Surrogate-model predictions

{"formula": "zinc-blende SiGe", "case": "Mn_i-Si_i complex, an ordered alloy", "xc": "ML-HSE06", "pair binding energy at total charge 0 [eV]": 1.16}
{"formula": "BeO", "sg": "P63mc", "case": "Ti hopping via vacancies, wurtzite, on Be's site, paired with a vacancy of Be, charge 0", "xc": "ML-HSE06", "diffusion barrier [eV]": 2.34}
{"formula": "crystalline InGaZnO4, with Ga and Zn ordered in rows", "case": "nearest-neighbor pair of substitutional Ti on the In sublattice and Li on the Zn site", "xc": "ML-HSE06", "binding energy in the neutral charge state [eV]": 2.8}
{"formula": "zinc-blende GaP", "sg": "F-43m", "case": "N at an interstitial site as a nearest neighbour of an extra Be atom between lattice sites", "xc": "ML-HSE06", "remark": "shallow levels aren't counted", "transition level below conduction band (+1/-1) [eV]": 0.39}
{"formula": "rutile GeO2", "case": "arsenic atom occupying a germanium site next to an extra, interstitial potassium atom", "xc": "estimated HSE06", "remark": "shallow levels aren't counted", "+2/0 level relative to the VBM [eV]": 3.05}
{"formula": "h-BN", "sg": "P63/mmc", "case": "K on the B site beside a C atom occupying a B site", "xc": "surrogate HSE06", "energy gain upon C_B(+1) + K_B(-2) → C_B–K_B(-1) [eV]": 2.95}
{"formula": "wurtzite AlN", "case": "Si in interstitial configuration, q = +2", "xc": "estimated HSE06", "energy barrier for diffusion (excluding formation) [eV]": 1.27}
{"formula": "HfZrO4", "sg": "Pc", "case": "F atom at an interstitial site beside Ge replacing a Hf atom, an ordered alloy", "xc": "ML-HSE06", "association energy for Ge_Hf(0) + F_i(+1) → Ge_Hf–F_i(+1) [eV]": 0.51}